The numbers that follow are not calculations or measurements: all are machine-learned estimates of what the specified method would give. Some random noise has been added.

ML-DFT (r2SCAN) puts the segregation energy per atom (most stable interface position minus a position inside the semiconductor) for a single lithium interstitial at the boundary between silicon (100) and a film of CaPb3 (remark: an idealized interface) at -0.1 eV.
Property: interfacial work of separation (both surfaces relaxed, impurity retained by the one that binds it more strongly); system: platinum (001) deposited over 2.0 phosphorus atoms per square nanometre on sinoite-type disilicon dinitride oxide (110) (remark: this method failed its lab check); ML-r²SCAN+rVV10 value: 2.0 J m⁻².
Within the ML-DFT (r2SCAN) approximation, the dopant segregation energy for tellurium on the Si sublattice at the buried interface of Hf5Ge3-covered SiGe (100) (remark: an idealized interface) takes the value -2.8 eV.
For the segregation energy per dopant atom for a single manganese interstitial at the interface of silicon (100) with an overlayer of Ta2Ni (relaxed from COD 1524530) (remark: an idealized interface), the ML-DFT (r2SCAN) value is -3.87 eV.
Within ML-hybrid DFT (HSE06), the binding energy (positive if they attract) (between neutral defects) for Zn on B's site next to interstitial Ta in cubic BAs (F-43m) comes to about 1.82 eV.
In ML-DFT (r2SCAN), the interface segregation energy (lowest-energy interface site minus semiconductor bulk site) associated with one magnesium atom in place of a host Si atom in the interfacial region of a-Al0.6Si0.4O1.7/silicon (100) (remark: an idealized interface; a learned potential made the glass) is about -2.69 eV.
For a Ti interstitial neighboring a Nb interstitial (Tiᵢ–Nbᵢ) in α-Ge, we find the ML-hybrid DFT (HSE06) pairing energy (positive means attraction) for neutral defects to be about 1.16 eV.
With ML-hybrid DFT (HSE06), the interstitial trapping energy (energy before capture minus energy after, neutral charge states throughout) for scandium at an interstitial site bound to a dopant-vacancy complex of composition C4V in elemental silicon-I is 5.7 eV.
Density functional theory with ML-r²SCAN+rVV10 puts the work of separation for the iridium (001)-on-rhenium trioxide-type rhenium trioxide (110) interface carrying chlorine at a dose of 2.5e14 cm^-2 (remark: this method has passed no lab check, and failed one on pairs that react) at 1.24 J m⁻².
